Machine-learning estimates for known or invented materials (not first-principles results).

According to ML-HSE06 + SOC, InP/In0.5625Ga0.4375As on In0.625Al0.375As(001) (remark: this method failed a lab check) has an electron barrier from the first layer into the second layer of -0.35 eV.
According to ML-r2SCAN+rVV10, Mg₂PbSe₄ (Pnma, No. 62) has a direction-averaged phonon thermal conductivity of the isotopically pure crystal at 300 K from the Boltzmann transport equation with r2SCAN of 1.48 W/(m K).
According to ML-r2SCAN+rVV10, the TiC(100)/single-layer WSi₂N₄ junction has an unrelaxed W_sep of 0.40 J/m2.
According to ML-HSE06 with spin-orbit coupling where it matters, over all directions, Y₂Zn₇GaPoAs₇ (P1̄, No. 2) (carriers: electrons) has an effective mass of electrons of 0.28 m_e.
At the ML-r2SCAN+rVV10 with HSE06 band edges level, Fm-3m Co(111) on P-3m1 Ag2BaS2(0001) (remark: this method failed a lab check) shows an n-type SBH of 0.43 eV.
At the ML-DFT-r2SCAN level, a (114)-oriented FePd₂Ni₅ surface (I4/mmm, No. 139) shows an E_ads of OOH (r2SCAN) of 3.13 eV.
At the ML-r2SCAN+rVV10 level, a (201)-oriented AgReO₂F₄ surface (P4̄2₁m, No. 113) shows a VBM depth below vacuum of 7.45 eV.
According to ML-r2SCAN+rVV10, Zn₇CdIn₃Te₆As₇ (P1̄, No. 2) has a hole effective mass of 0.50 m_e.
At the ML-r2SCAN+rVV10 level, a film of Ca(001) on Mo-terminated MoB₂(0001) (remark: this method failed a lab check) shows a W_sep of 2.14 J/m2.
According to ML-DFT-r2SCAN, a (0001)-oriented In₂Ga₆Sn surface (P3̄m1, No. 164) has a work function Φ of 4.10 eV.
According to ML-HSE06 + SOC, the junction between Al₀.₉₃₇₅Ga₀.₀₆₂₅As₀.₁₈₇₅Sb₀.₈₁₂₅ and MgS₀.₆₂₅Te₀.₃₇₅, strained to In₀.₁₂₅Al₀.₈₇₅Sb (001) (remark: this method failed a lab check) has an electron barrier from the first layer into the second layer of 0.01 eV.
At the ML-DFT-r2SCAN level, SrLaScZrO₆ (Pc, No. 7) (remark: without LO-TO splitting) shows a highest phonon wavenumber at q = 0 (without LO–TO splitting) of 729 cm⁻¹.